hexagonal Au5Zn (P-62m, no. 189) was studied in ML-r2SCAN meta-GGA, where its SOC-corrected formation energy equals -0.1 eV/atom.

tetragonal F5Fr3H2Hg2 (I4/mmm, no. 139) was studied in ML-r2SCAN shifted to the HSE06 gap, where its Abbe coefficient equals 27.

Pt(001) on rock salt-structured MgO(110) was studied in ML-r2SCAN+rVV10, where its interface distance d_int equals 2.2 Å.

Within ML-r2SCANh, monoclinic Cu2F6Ge (C2/m, no. 12) is found to have a magnetic energy difference ΔE = E_other − EFM (lowest-energy other order) of -3 meV per magnetic atom.